Neural-network predictions for possibly hypothetical materials

Q: What does ML-r2SCAN+U and HSE06 give for ZnCa2O5 (Cmcm, #63)?
A: The static dielectric constant ε_0 is 9.6.

Q: What does ML-r2SCAN+rVV10 with HSE06 band edges give for Fm-3m Cs2PtCl6(111) on Ibam SiSe2(010)?
A: The valence band step from SiSe2 to Cs2PtCl6 is -1.24 eV.

Task: estimate the ML-r2SCAN+rVV10 result for I-42d CuInTe2(110) on Pmc21 AlInN2(100) [wurtzite (11-20)] (remark: this method failed a lab check).
Answer: ideal work of separation (W_sep) 0.99 J m⁻²

Q: What does ML-DFT-HSE06 give for Pd6Ag3Sn (C2/m)?
A: The predicted band gap E_g is 0.00 eV.

Task: estimate the ML-r2SCAN+rVV10 with HSE06 band edges result for a cubic KF(100)/orthorhombic MgGeN2(100) stack.
Answer: valence band step from MgGeN2 to KF -4.14 eV

Q: What does ML-HSE06 on a learned potential's paths give for migration of the In vacancy in La3InSiTe7 (P63, #173) (ion charge: 1, path: the easiest)?
A: The migration barrier is 0.85 eV.

Task: estimate the ML-r2SCAN+rVV10 with HSE06 band edges result for RuAl(110) on LiCl(110) (rock salt structure).
Answer: barrier height Φ_Bn 3.60 eV

Q: What does ML-DFT-PBEsol give for KBa2As (P-3m1, #164)?
A: The predicted band gap E_g is 0.00 eV.

Task: estimate the ML-DFT-r2SCAN result for praseodymium scandium oxide (Pnma, #62).
Answer: compression modulus 172 GPa

Q: What does ML-r2SCAN+rVV10 give for cubic YNiSb(110)/cubic TiC(100) (remark: this method failed a lab check)?
A: The ideal work of separation (W_sep) is 1.93 J m⁻².

Task: estimate the ML-DFT-HSE06 result for S0.43Se0.35Ga0.22 glass (remark: a learned potential made the glass).
Answer: predicted band gap excluding tail states 1.92 eV

Q: What does ML-r2SCAN+rVV10 with HSE06 band edges give for a tetragonal K2MgH4(001)/cubic GaAs(100) stack, coincidence cell 2?
A: The valence band step from GaAs to K2MgH4 is -2.34 eV.